Properties predicted by machine learning for materials that may not exist (not calculations):

According to ML-r2SCAN meta-GGA, AcO(NO₃) (space group Pmmn, no. 59) has a formation energy of -1.8 eV/atom.